Surrogate-model predictions for possibly hypothetical materials (not simulated directly).

ML-r2SCAN+rVV10 with HSE06 band edges run on CaS (100)/GeSb2Te4 (0001) heterointerface finished: valence band offset E_v(film) − E_v(substrate) = -0.88 eV
an ML model of a calculation of effective masses (r2SCAN on HSE06's structure, without spin-orbit coupling) run on orthorhombic Na2CaPO3N in Pmn21 finished: avg. m_h* = 7.1 m_e
ML-r²SCAN run on DyLaCu4 in Immm finished: room-temperature resistivity = 34.2 μΩ·cm
ML-r²SCAN run on hexagonal IrAuS2 in P63/mmc, temp. 300 K finished: κ_L (isotopically pure) = 42 W/mK